Machine-learning estimates, not calculations

{"compound": "Hf0.5Zr0.5O2 in hafnia's polar orthorhombic form, with Hf and Zr in alternate (001) planes", "system": "Fe in place of one Zr atom next to Na replacing a Zr atom", "method": "estimated HSE06", "remark": "shallow levels aren't counted", "transition level above valence band (+2/+1) [eV]": 0.46}